Estimates, from a fitted model

For each compound: ML-estimated maximum zone-centre phonon frequency [THz]; ML-estimated thermal conductivity [W/(m K)]; ML-estimated Debye temperature Θ_D [K]; ML-estimated bulk modulus K [gigapascals]; ML-estimated melting temperature [K]
NaBr0.96Cl0.04 (Fm-3m) = 4.50 2.17 221 20.8 990
Te3N2Cl11 = 27.0 0.71 140 10.9 380
KNd2Bi5 = 4.19 9.2 144 42.2 1200
NaGeGaO₄ = 26.0 4.01 366 57 1300
KCsF₃ = 10.6 1.12 187 23.0 680
Rb1.7K0.3O = 7.28 1.11 191 28.3 870
LiSeSiAs = 14.6 5.8 278 46.8 1200
cubic Cd₀.₀₈Zn₀.₉₂Se (F4̄3m) = 6.64 6.2 265 62 1600
LuInO3 (P63cm) = 19.1 10.5 400 173 2300
trigonal WSnCaO₆ (P312) = 23.9 4.80 406 112 1800
VNb2O9 = 30.3 2.68 404 63 1200
PbRb₂Br₄ = 3.74 0.443 121 12.5 780
Hf₀.₉₉Zr₀.₀₁SiO₄ = 30.5 11.5 620 248 2200
cubic SnW₂O₈ (P2₁3) = 31.5 4.19 311 74 1500
Ru₃Ca₄O₁₀ = 19.5 3.56 469 177 1900
Ti0.98Zr0.02O2 = 24.7 6.1 739 206 2000
ZnMnCoO4 = 19.5 3.62 497 179 1600
LiBrF6 = 19.0 1.25 255 16.5 420
Zn₃K₂O₄ = 18.4 3.95 371 75 1400
Cs₃Sc₀.₉₉I₀.₀₁Cl₆ = 9.26 0.68 161 15.9 1000
SrGe₂Tl₂O₈ = 24.7 1.77 279 83 1400
AlS = 14.3 11.6 323 31.9 1400
Er₅AlGeS₇Te = 12.7 0.99 264 74 1700
cubic In₀.₆₁Ga₀.₃₉As (F4̄3m) = 7.53 8.6 268 64 1200
C₂CuNi = 35.6 22.4 467 155 1200
tetragonal Hf₀.₁₂Zr₀.₈₈SiO₄ (I4₁/amd) = 30.4 11.2 698 231 2200
Zn₂HgSe₃ = 6.95 1.27 212 60 1400
cubic CaO₆ (Pm3̄m) = 40.8 2.26 312 25.6 590
Cd₈Mn₆Yb₂S₂₃ = 11.7 1.44 254 60 1200
Ga₂GeO₄ = 25.0 3.25 353 64 1300
Fe0.06Mn0.94O2 = 23.0 13.1 630 181 1700
Sb₅S₄ = 8.58 0.99 204 33.4 840